Values estimated by a neural network (not first-principles results).

With ML-r2SCAN meta-GGA, we obtain for intermetallic Mg14HfZn in Pmmn a ΔHf of 0.05 eV atom⁻¹.
With ML-r2SCAN meta-GGA, we obtain for N2PY4 in Cmcm a ΔHf of -1.58 eV atom⁻¹.
With ML-r2SCAN+rVV10, we obtain for Au2OTe in Cm a ΔHf of -0.20 eV atom⁻¹.
With ML-r2SCAN+rVV10, we obtain for Sc2ZrN2 (scandium zirconium nitride) in Immm a ΔHf of -1.74 eV atom⁻¹.